{"compound": "Bi₆TeO₁₂", "space_group": "R-3", "method": "ML-DFT-r2SCAN", "mean lattice thermal conductivity with one isotope of each element at 300 K by the Boltzmann equation in r2SCAN [W/(m K)]": 2.36}